Learned estimates of DFT results for materials that may not exist.

Within ML-r²SCAN, La3Cr6BC27 [R-3m, #166] is found to have an electrical resistivity at 300 K of 82 μΩ cm.

SrZnBi2 [I4/mmm, #139] was studied in ML-PBEsol with spin–orbit coupling, where its electrical resistivity at 300 K equals 42 μΩ cm.

SrCoSi [P4/nmm, #129] was studied in ML-r²SCAN, where its electrical resistivity at 300 K equals 19 μΩ cm.

Within ML-PBEsol with spin–orbit coupling, AlSi2Bi [Pmm2, #25] is found to have an electrical resistivity at 300 K of 24 μΩ cm.

Ba2Pt5Si4 [C2/m, #12] was studied in ML-r²SCAN, where its electrical resistivity at 300 K equals 78 μΩ cm.

PtW [Amm2, #38] was studied in ML-r²SCAN, where its electrical resistivity at 300 K equals 25 μΩ cm.

Within ML-r²SCAN, Sc3CAs [Cmcm, #63] is found to have an electrical resistivity at 300 K of 54 μΩ cm.

Within ML-r²SCAN, Co6P [P4mm, #99] is found to have an electrical resistivity at 300 K of 26 μΩ cm.

YCuGe2 [P4/nmm, #129] was studied in ML-r²SCAN, where its electrical resistivity at 300 K equals 30 μΩ cm.

Within ML-r²SCAN, Pd2S [R-3m] is found to have an electrical resistivity at 300 K of 25 μΩ cm.

BaAg2In [P63/mmc] was studied in ML-r²SCAN, where its electrical resistivity at 300 K equals 26 μΩ cm.

Within ML-PBEsol with spin–orbit coupling, Ba7Zr5Al24Au7 [I4mm] is found to have an electrical resistivity at 300 K of 61 μΩ cm.

Within ML-r²SCAN, SmRh3 [Pm-3m] is found to have an electrical resistivity at 300 K of 17 μΩ cm.

LaCu5Ga2 [Immm] was studied in ML-r²SCAN, where its electrical resistivity at 300 K equals 19 μΩ cm.

Within ML-GGA-PBEsol, Ca3Rh2P2 [Pbcm, #57] is found to have an electrical resistivity at 300 K of 107 μΩ cm.

TaNiAs [Pnma, #62] was studied in ML-r²SCAN, where its electrical resistivity at 300 K equals 41 μΩ cm.